Within ML-r²SCAN, GePd2Se3S3 [Pnnm] is found to have an electron effective mass of 0.6 electron masses.

Within ML-r2SCAN+rVV10, Cs2Mg2Te2Se [C2/m] is found to have an electron effective mass of 0.3 electron masses.